Machine-learning estimates, not calculations

[ML-predicted HSE06] α-quartz SiO2, Ga substituting for Si directly beside substitutional Re on the Si site (remark: shallow levels aren't counted): thermodynamic +2/+1 level above the valence band = 1.32 eV
[ML-estimated HSE06] zinc-blende GaAs, complex of a Cl interstitial and an extra, interstitial Cr atom: pair binding energy at total charge -1 = 0.65 eV
[ML-HSE06] α-Al2O3, nearest-neighbour pair of As occupying one O site and a vacancy on the Al sublattice (remark: shallow levels aren't counted): ε(-2/-3) referenced to the valence band edge = 4.32 eV
[ML-HSE06] tetragonal SrTiO3 (I4/mcm), N on the O sublattice and the F-on-O substitution on neighbouring sites (remark: shallow levels aren't counted): position of the +3/0 level above the VBM = 1.56 eV
[surrogate r2SCAN] zinc-blende ZnSe, Fe_int carrying total charge +2: migration barrier = 0.53 eV
[ML-predicted HSE06] zinc-blende InP (F-43m), Zn on In's site next to interstitial vanadium (V, which isn't a vacancy) (remark: shallow levels aren't counted): transition level above valence band (+1/0) = 1.05 eV
[surrogate HSE06] monoclinic ZrO2, Mg on Zr's site next to interstitial Mn (remark: shallow levels aren't counted): energy of the +3/+2 transition below the conduction band bottom = 5.06 eV
[ML-estimated HSE06] SiGe, ordered as zinc blende (the real alloy is random), Cd in interstitial configuration in charge state +2: migration energy = 0.6 eV
[ML-estimated HSE06] 4H-SiC, Sn on the Si site beside Bi replacing a Si atom: binding energy for E_F pinned at the conduction band's bottom = -0.1 eV
[ML-predicted HSE06] β-Si3N4, first-neighbour pair formed by the Mn_i defect and substitutional C on the N site: binding energy for C_N(0) + Mn_i(+2) → C_N–Mn_i(+2) = 1.83 eV
[estimated HSE06] rutile GeO2, Co interstitial and Si occupying one Ge site on neighbouring sites: complex binding energy for total charge +3 = 0.25 eV
[estimated r2SCAN] CaF2, Re_Ca-V_Ca pair carrying total charge -2, fluorite-type: activation energy for migration = 2.37 eV